Machine-learning estimates, not calculations

| Compound | Space group | System | Functional | Result |
|---|---|---|---|---|
| TiSi2 | - | vacancy-assisted Mg on Ti sites (with V_Ti), C54 | ML-r2SCAN | migration energy 3.87 eV |
| BeO | P63mc | Au migration by the interstitial mechanism, wurtzite, charge +1 | estimated r2SCAN | migration energy 0.85 eV |
| ZrO2 | - | Pd_i, q = +1, monoclinic | ML-HSE06 | migration barrier 2.71 eV |
| SiO2 | P3221 | P interstitial carrying total charge +3, α-quartz | surrogate HSE06 | migration energy 1.21 eV |
| ZnO | P63mc | interstitial indium diffusion, wurtzite, charge +3 | ML-HSE06 | energy barrier for diffusion (excluding formation) 1.15 eV |
| TiO2 | I41/amd | Sb on interstitial sites in charge state -1, anatase | estimated r2SCAN | migration barrier 0.99 eV |
| SiC | - | Ru atom at an interstitial site, q = +3, 3C | estimated HSE06 | migration barrier 3.1 eV |
| Y2O3 | - | Cu substituting Y and migrating via a Y vacancy with charge -4, bixbyite | ML-estimated r2SCAN | migration barrier 2.27 eV |
| ordered zinc-blende SiGe | - | vanadium interstitial migration, +1 charge state | estimated HSE06 | migration barrier 1.02 eV |
| LaAlO3 | - | N in interstitial configuration [-1], rhombohedral | surrogate r2SCAN | rate-limiting migration barrier 1.34 eV |
| LiTaO3 | - | diffusing S interstitials in charge state -2, rhombohedral | ML-predicted HSE06 | activation energy for migration 1.08 eV |
| zinc-blende ZnTe | - | interstitial W atoms [0] | ML-HSE06 | migration barrier 1.22 eV |
| zinc-blende BAs | - | Ge atom at an interstitial site [+4] | ML-estimated r2SCAN | migration barrier 2.65 eV |
| rutile SnO2 | - | Br_i, q = +3 | surrogate HSE06 | migration enthalpy 1.22 eV |
| AlAs | F-43m | interstitially diffusing O in charge state 0, zinc-blende | ML-predicted r2SCAN | migration barrier 2.06 eV |
| C | Fd-3m | migration of interstitial As, diamond-cubic, charge -1 | ML-predicted r2SCAN | activation energy for migration 4.83 eV |
| zinc-blende ZnSe | - | +2 state of W in interstitial configuration | surrogate HSE06 | migration barrier 1.18 eV |
| CdTe | F-43m | Co(i) in the +1 charge state, zinc-blende | estimated r2SCAN | diffusion barrier 0.42 eV |
| Al2O3 | C2/m | Nb hopping via vacancies, θ-phase, on Al's site, paired with a vacancy of Al, charge -2 | surrogate r2SCAN | energy barrier for diffusion (excluding formation) 2.72 eV |
| β-Ga2O3 | - | substitutional Na on the Ga sublattice diffusing with a Ga vacancy [-5] | ML-predicted r2SCAN | rate-limiting migration barrier 1.96 eV |
| WSe2 | P63/mmc | diffusing Cr interstitials, q = 0, bulk 2H | ML-estimated r2SCAN | migration barrier 1.14 eV |
| Sc2O3 | Ia-3 | interstitial Ni diffusion, bixbyite, charge +1 | ML-predicted r2SCAN | migration barrier 1.01 eV |
| bixbyite In2O3 | - | Sb_int^-1 | surrogate HSE06 | hopping barrier for long-range diffusion 1.36 eV |
| CaF2 | Fm-3m | Si migration by the vacancy mechanism, fluorite-type, on Ca's site, paired with a vacancy of Ca, charge 0 | ML-HSE06 | activation energy for migration 1.94 eV |
| crystalline InGaZnO4, with Ga and Zn ordered in rows | - | Nb on interstitial sites with charge +1 | ML-estimated r2SCAN | migration barrier 1.03 eV |
| WS2 | P63/mmc | migration of interstitial Ga, bulk 2H, charge +3 | estimated r2SCAN | migration barrier 1.11 eV |
| HfZrO4 | Pc | diffusing Bi interstitials carrying total charge +3, ordered ferroelectric | surrogate HSE06 | kinetic barrier to long-range diffusion 1.97 eV |
| ZrSiO4 | I41/amd | diffusing Ag interstitials with charge 0, zircon-type | ML-predicted r2SCAN | activation energy for migration 0.06 eV |
| Ge | Fd-3m | +1 state of Au(i), diamond-cubic | estimated r2SCAN | activation energy for migration 0.17 eV |
| AlN | P63mc | migration of interstitial Ag, wurtzite, charge +2 | ML-predicted r2SCAN | rate-limiting migration barrier 1.03 eV |